Learned estimates of DFT results for known or invented materials.

rhombohedral HGeO$_2$ (01$\bar{1}$5) in R$\bar{3}$m / ML-r2SCAN meta-GGA / ionization potential: 6.36 eV
tetragonal potassium aluminum hydride (110) in P4/mmm / ML-r2SCAN meta-GGA / ionization potential: 4.97 eV
NaGeS2 in P-1, (100) surface / ML-r2SCAN meta-GGA / ionization potential: 4.91 eV
AuScS2 in R-3m, (01-12) surface / ML-r2SCAN meta-GGA / ionization potential: 6.04 eV
HgMg3Sb4O14 in R-3m, (11-20) surface / ML-r2SCAN meta-GGA / ionization potential: 6.60 eV
Ta3O7F in Pmmn, (100) surface / ML-r2SCAN meta-GGA / ionization potential: 7.44 eV
CaCu2S2 in I41/amd, (100) surface / ML-r2SCAN meta-GGA / ionization potential: 4.73 eV
NaLi5MgTe4 in Pmmn, (001) surface / ML-r2SCAN meta-GGA / ionization potential: 4.58 eV
orthorhombic SbPSe$_3$ (001) in Pnma / ML-r2SCAN+rVV10 / ionization potential: 5.24 eV
orthorhombic Co$_3$CuNi$_{11}$O$_{15}$ (120) in Cmmm / ML-r2SCAN+U / ionization potential: 4.47 eV
orthorhombic Mg$_2$ZnN$_2$ (110) in Ibam / ML-r2SCAN meta-GGA / ionization potential: 3.56 eV
AlNb3O6 in P63/mcm, (10-10) surface / ML-r2SCAN meta-GGA / ionization potential: 3.86 eV
Ta2WCo2O14 in R-3m, (0001) surface / ML-r2SCAN+rVV10 / ionization potential: 8.39 eV
Ba2HfTa4O14 in Pbcn, (110) surface / ML-r2SCAN meta-GGA / ionization potential: 6.33 eV
monoclinic In$_4$Sb$_2$S$_9$ (010) in P2$_1$/m / ML-r2SCAN meta-GGA / ionization potential: 6.07 eV
orthorhombic aluminium sulfide (110) in Cmc2$_1$ / ML-r2SCAN meta-GGA / ionization potential: 6.92 eV